Machine-learning estimates, not calculations

ferroelectric orthorhombic HfO2, hydrogen interstitial adjacent to a hafnium interstitial (H_{i}–Hf_{i}) / ML-estimated HSE06 (remark: shallow levels aren't counted) / transition level above valence band (-1/-2) 5.29 eV
α-Al2O3 in R-3c, Li on Al's site next to Y on Al's site / ML-predicted HSE06 (remark: shallow levels aren't counted) / transition level above valence band (-1/-2) 1.76 eV
monoclinic ZrO2 in #14, silicon atom occupying a zirconium lattice site adjacent to a tungsten atom occupying a zirconium lattice site (SiZr–WZr) / ML-HSE06 (remark: shallow levels aren't counted) / transition level above valence band (-2/-3) 5.19 eV
wurtzite GaN in P63mc, Sr on Ga's site next to interstitial F / estimated HSE06 (remark: shallow levels aren't counted) / transition level above valence band (+2/+1) 0 eV